Estimates for ideal, clean interfaces

[ML-r2SCAN+rVV10] P6/mmm NbB2(0001) on P2/c YTaO4(001) (remark: this method failed a lab check: work of separation): work of separation W_sep = 2.36 J/m^2
[ML-r2SCAN+rVV10] Cr2AlC (0001) with a TmAu (100) overlayer: work of separation W_sep = 3.51 J/m^2
[ML-r2SCAN+rVV10] Sb (0001) in contact with wolframite-structured MgWO4 (−111) (remark: this method failed a lab check: a work of adhesion's change between two substrates): work of separation W_sep = 0.29 J/m^2
[ML-r2SCAN+rVV10] BaAg5 (0001) with an YPd3 (111) overlayer: work of separation W_sep = 2.5 J/m^2
[ML-r2SCAN+rVV10] HfIr3 (100) with a TiB2 (0001) overlayer: work of separation W_sep = 6.8 J/m^2
[ML-r2SCAN+rVV10] MgSiN2 (010) with a LiTl (100) overlayer (remark: this method failed a lab check: work of separation): work of separation W_sep = 1.18 J/m^2
[ML-r2SCAN+rVV10] BaPd (010) with a CoGa (110) overlayer: work of separation W_sep = 1.39 J/m^2
[ML-r2SCAN+rVV10] TaIr3 (100) with a MnIr (101) overlayer: work of separation W_sep = 5.27 J/m^2